Cr$_3$AlTiSm$_2$O$_{11}$ [I4/m, No. 87] was studied in ML-r²SCAN+U, where its m$_h$* equals 6 m₀.
Within ML-DFT-r2SCAN, Rb2LiAlO3 [C2/m] is found to have a m$_h$* of 8 m₀.
Cs3SbF6 [R3] was studied in ML-r²SCAN+rVV10, where its m$_h$* equals 11 m₀.
AgGa$_9$In$_2$S$_{15}$ [Cmce, No. 64] was studied in ML-r²SCAN+rVV10, where its m$_h$* equals 4 m₀.